Estimates from a network trained on simulations for possibly hypothetical materials (not simulated directly):

YAu3F12 [#167] by ML-r2SCAN → static dielectric constant κ 4.9
Li5NBr2 [Imma] by ML-r2SCAN → static dielectric constant κ 9